TmNiSb (F$\bar{4}$3m); ML-r2SCAN + spin-orbit coupling; valence-band spin-splitting strength α$_{v}$ 0.1263 eV Å
RbPbGaTe$_{3}$ (Cmcm); ML-r2SCAN + spin-orbit coupling; valence-band spin-splitting strength α$_{v}$ 0.0000 eV Å